According to ML-r2SCAN+rVV10, amorphous Al62Zr34P4 oxide (remark: a learned potential made the glass) has a Young's modulus of 142 GPa.